Approximate values: calculated results with some random noise added.

System: P in place of Sb at the interface of InAs on GaSb(001) (1.33×10¹⁴ per cm²); functional: approximate DFT-HSE06; relative energy (substituting for Sb in atomic layer 3 of GaSb, vs. main interface site): about 0.15 eV.
Within approximate DFT-HSE06, the trap level Et − Ev (+1/0) for the nitrogen-vacancy pair (N_{C}–V_{Si}) in 4H-silicon carbide (P63mc, no. 186) (remark: N_C–v_Si can rearrange into a lower defect) comes to 0.27 eV.
Note that the approximate DFT-r2SCAN highest transition-state energy among solute hops for V_{Ta}-mediated Re_{Ta} diffusion in rock-salt tantalum monocarbide (Fm-3m, no. 225) (remark: The lowest form has the vacancy as far from the guest as the definition allows, so they may repel, and be kept together only by the definition) is about 4.01 eV.
Density functional theory with approximate DFT-r2SCAN puts the solute segregation energy ΔE_seg referenced to a bulk-like site in Si for In replacing Ge or Si at the interface between Si0.75Ge0.25 and the Si(110) substrate (0.6×10¹⁴/cm²) (remark: the alloy is an ordered stand-in) at about -0.11 eV.
For the Ge-on-Si(001) heterointerface, we find the approximate DFT-r2SCAN Ec(Ge) - Ec(Si) to be about 0.17 eV.
In the case of the carbon-tin pair (C_{O}–Sn_{Si}) in alpha-quartz silicon dioxide (remark: C_O–Sn_Si(+2) may not be converged; the host may rearrange around C_O–Sn_Si(+2)), the trap level Et − Ev (+2/0) from approximate DFT-r2SCAN is about 2.5 eV.
Turning to the chlorine-silicon pair (Cl_{O}–Si_{Al}) in sapphire (aluminum oxide), the approximate DFT-r2SCAN lowest calculated energy vs. the NN pair (charge +2, separation 4.16 Å) amounts to -0.12 eV.
If you need the metastable trap depth Ec − Et (0/-1) for the carbon-oxygen pair (C_{Si}–O_{i}) in quartz (silicon dioxide) (P3221, no. 154), approximate DFT-HSE06 gives about 2.79 eV.
For Sr3P4(110) [Fdd2] on top of MgS(100) [Fm-3m], approximate r2SCAN+rVV10 with HSE06 band edges gives the Ec(Sr3P4) - Ec(MgS) as -0.73 eV.
The approximate r2SCAN (Ansatz, relaxing) result for the E_seg per defect of a Σ5(310) copper grain boundary containing a tight-site vacancy, with C segregated to interstitial position 2 and S to the loose substitutional site is about -0.8 eV.
Applied to substitutional Fe on the Al or Ga site at the AlN/GaN(0001) heterointerface (2.85×10¹⁴/cm²), approximate DFT-HSE06 gives the segregation energy from bulk AlN as -0.1 eV.
At the approximate DFT-r2SCAN level, the migration energy barrier E_mig (for transport at least along [1 2 -1]) for V_{Ga}-mediated Zr_{Ga} diffusion in zinc-blende gallium antimonide (F-43m, no. 216, 2- charge state) is 2.0 eV.
For the tungsten-hydrogen pair (W_{In}–H_{i}) in IGZO (P2/m, no. 10, alloy in an ordered configuration) (remark: W_In–H_i(+4) may not be converged), we find the approximate DFT-HSE06 trap level Et − Ev (+4/+3) to be 1.8 eV.
In the case of Co_{i} migration in polar orthorhombic hafnia (Pca21, no. 29, neutral charge state, unpaired electrons: 1), the migration energy along [0 0 1] from approximate DFT-r2SCAN is 1.29 eV.
Approximate DFT-HSE06 metastable trap level Et − Ev (0/-1) for the yttrium-hydrogen pair (Y_{Hf}–H_{i}) in ferroelectric orthorhombic hafnia: 5.34 eV.
